ML-HSE06 gives tetragonal CaScCF [#131] an optical dielectric constant of 7.36.
ML-r2SCAN predicts that Sr2ZrTi(InO3)4 [P-1] has a r2SCAN-calculated ε_inf of 4.10.
ML-HSE06 gives orthorhombic ordered MnSn₀.₅Si₀.₅O₃ [#65] an optical dielectric constant of 3.74.
ML-r2SCAN gives K2CaCd2O4 [C2/m] a r2SCAN-calculated ε_inf of 3.56.